Machine-learning estimates for real and hypothetical materials (not simulated directly)

When amorphous 90SiO₂–10ZnO (mol%) is calculated with ML-r2SCAN (remark: a learned potential made the glass), the zero-frequency dielectric constant is 4.27.

We ran ML-r2SCAN+rVV10 on amorphous As8Ge3Se73Sn16 (remark: a learned potential made the glass) and found that its formation energy is -0.12 eV/atom.

We ran ML-r2SCAN on the (0001) PbAl₂O(BO₃)₂ surface (R32, no. 155) and found that its ionisation energy is 5.62 eV.

We ran ML-r2SCAN on a film of crystalline Hf₃NbN₄ on amorphous ZrO₂, interfacial oxygen 4.5 nm⁻² (remark: a learned potential made the glass; this method failed a lab check) and found that its effective gate work function φ_m,eff is 4.04 eV.

When Y2SiTe2O9 (Pmna) is calculated with ML-HSE06, the predicted bandgap is 4.73 eV.

When magnesium dissolved at low concentration in Pd (Fm3̄m, no. 225) is calculated with ML-r2SCAN, the dissolution energy from the elemental solute is -2.21 eV.

We ran ML-r2SCAN+U on Cd3HfO4 (P-1) and found that its K_0 is 93 GPa.

We ran ML-r2SCAN+rVV10 with HSE06 band edges on the Fd3̄m ZnGa₂O₄(100)/I4/mmm Ca₄Sb₂O(001) heterojunction and found that its hole barrier from ZnGa₂O₄ into Ca₄Sb₂O is -3.97 eV.

We ran ML-r2SCAN on SiGe(110) with an YAu overlayer and found that its interfacial energy is 0.12 J/m2.

When a-Si₈As₆Te₇₀Se₁₆ is calculated with an ML model of a learned potential, the mass per unit volume is 5.14 g cm⁻³.

When Sr₂Ag₄ZnGa₃ (P4̄m2, no. 115) is calculated with ML-r2SCAN, the predicted bandgap is 0.00 eV.

We ran ML-r2SCAN on C5O8 (C2/m) (remark: without LO-TO splitting) and found that its highest optical phonon frequency at Γ is 1940 1/cm.